# Predictions of a model fitted to DFT (not first-principles results)

CaSrCdSbP (Cmc21)
functional: ML-r2SCAN+rVV10 shifted to the HSE06 gap
refractive index at 589 nm: 3.68

Rb2Y2SeS3 (P3m1)
functional: ML-r2SCAN+rVV10 shifted to the HSE06 gap
refractive index at 589 nm: 2.27

VOF3 (P212121)
functional: ML-r2SCAN+rVV10 shifted to the HSE06 gap
refractive index at 589 nm: 1.87

TlGaAlSb3 (Pnma)
functional: ML-r2SCAN+rVV10 shifted to the HSE06 gap
refractive index at 589 nm: 4.86

O12PtTa4Tl2 (No. 82)
functional: ML-r2SCAN shifted to the HSE06 gap+SOC
refractive index at 589 nm: 2.53

Fe5K2NaNiO10 (No. 15)
functional: ML-r2SCAN shifted to the HSE06 gap
refractive index at 589 nm: 2.06

AlAs2Na3 (No. 72)
functional: ML-r2SCAN+rVV10 shifted to the HSE06 gap
refractive index at 589 nm: 3.12

AgCl2Li (No. 156)
functional: ML-r2SCAN shifted to the HSE06 gap+SOC
refractive index at 589 nm: 1.78

AlF5N2 (No. 9)
functional: ML-r2SCAN shifted to the HSE06 gap
refractive index at 589 nm: 1.47

MgZnAs2O7 (P-1)
functional: ML-r2SCAN+U shifted to the HSE06 gap
refractive index at 589 nm: 1.81

AgCaF7Sr (No. 14)
functional: ML-r2SCAN shifted to the HSE06 gap
refractive index at 589 nm: 1.73

BiMo2O8Rb (No. 14)
functional: ML-r2SCAN shifted to the HSE06 gap
refractive index at 589 nm: 2.18